Surrogate-model predictions

Q: What does ML-predicted DFT-HSE06 give for a complex of Mg at the Si position and Zr at the Si position (MgSi–ZrSi) in HfSiO₄ (I4₁/amd) (remark: shallow levels aren't counted)?
A: The ε(1+/0) − Ev is 0.59 eV.